Machine-learning estimates for real and hypothetical materials (not simulated directly)

We ran ML-r2SCAN meta-GGA on the Mg–Sc antisite pair in orthorhombic Sc₃MgC₄ in Immm, No. 71 (charge: 0) and found that its energy to exchange two nearby atoms is 0.88 eV.
We ran ML-r2SCAN meta-GGA on Te and Sc on each other's sites in ScIrTe in F-43m (charge: 0) and found that its energy to exchange two nearby atoms is 4.25 eV.